Machine-learning estimates, not calculations

1. β-Si3N4, Sr_Si–H_i pair: ML-HSE binding energy (positive if they attract) (between neutral defects) 4.33 eV
2. 4H-SiC in P63mc, As on C's site next to interstitial N: surrogate HSE binding energy (positive if they attract) (As_C(+1) + N_i(0) → As_C–N_i(+1)) -0.49 eV
3. HfO2 in #29, F_O–Co_i pair: ML-HSE binding energy (positive if they attract) (F_O(+1) + Co_i(+1) → F_O–Co_i(+2)) -0.12 eV
4. GaN, V_N–C_i pair: estimated HSE binding energy (positive if they attract) (v_N(+1) + C_i(+2) → v_N–C_i(+3)) 0.58 eV
5. zinc-blende InP in F-43m, Ga on P's site next to N on P's site: ML-estimated HSE binding energy (positive if they attract) (Ga_P(-1) + N_P(0) → Ga_P–N_P(-1)) 0.26 eV
6. monoclinic ZrO2, F_O–Mo_Zr pair: ML-HSE binding energy (positive if they attract) (between neutral defects) 0.88 eV
7. alpha-Al2O3, O vacancy complexed with interstitial vanadium: estimated HSE binding energy (positive if they attract) (Fermi level at mid-gap) 1.85 eV
8. diamond cubic Si in Fd-3m, Pd on Si's site next to interstitial Co: surrogate HSE binding energy (positive if they attract) (between neutral defects) 1.2 eV
9. ordered Hf0.5Zr0.5O2 in #7, Fe_Zr–Li_Zr pair, ordered alloy structure: estimated HSE binding energy (positive if they attract) (Fe_Zr(0) + Li_Zr(-1) → Fe_Zr–Li_Zr(-1)) 0.63 eV
10. MgO in Fm-3m, Sn on Mg's site next to a vacancy of Mg: ML-predicted HSE binding energy (positive if they attract) (Sn_Mg(+2) + v_Mg(0) → Sn_Mg–v_Mg(+2)) 0.63 eV
11. diamond-cubic Ge in Fd-3m, Cu on Ge's site next to interstitial F: surrogate HSE binding energy (positive if they attract) (Cu_Ge(-1) + F_i(-1) → Cu_Ge–F_i(-2)) 0.38 eV
12. InGaZnO4 in #10, As_Ga–Si_Ga pair, ordered alloy structure: ML-predicted HSE binding energy (positive if they attract) (Fermi level at mid-gap) -0.56 eV
13. AlN, In_Al–S_N pair: estimated HSE binding energy (positive if they attract) (In_Al(0) + S_N(0) + e⁻ → In_Al–S_N(-1)) 0.3 eV
14. quartz (SiO2) in #154, C_O–Te_O pair: ML-estimated HSE binding energy (positive if they attract) (C_O(0) + Te_O(+1) → C_O–Te_O(+1)) 2.78 eV
15. zincblende GaAs in F$\bar{4}$3m, pair made of a Be dopant on a Ga site and a Br dopant on an As site: ML-estimated HSE binding energy (positive if they attract) (between neutral defects) 1.63 eV
16. rutile (TiO2), S_O–W_Ti pair: estimated HSE binding energy (positive if they attract) (S_O(0) + W_Ti(0) → S_O–W_Ti(0)) 0.19 eV
17. 2H-WS2 in P63/mmc, Cu on W's site next to Sb on W's site: estimated HSE binding energy (positive if they attract) (Cu_W(0) + Sb_W(-1) + h⁺ → Cu_W–Sb_W(0)) 0.29 eV